Rough figures, taken from calculations and perturbed at random

[approximate HSE06] HfO2 (Pca21), Al–Y defect pair (Al_{Hf}–Y_{Hf}) (remark: the host may rearrange around Al_Hf–Y_Hf(+2); the host may rearrange around Al_Hf–Y_Hf(+1)): transition level above valence band (+2/+1) = 0.24 eV